film of ScNi on In₂AsP(110) by ML-r²SCAN with HSE06 band edges (remark: this method failed a lab check) => Ec − EF at the interface -0.24 eV
Si₃PF [#36] by ML-HSE06 => estimated energy band gap 1.53 eV
SrPSe₄ [#2] by ML-r²SCAN and r²SCAN+rVV10 => ε∞ 5.76
Cr(OH)₂ bilayer by ML-r²SCAN+rVV10 (remark: this method failed a lab check) => W_sep 0.701 J m-2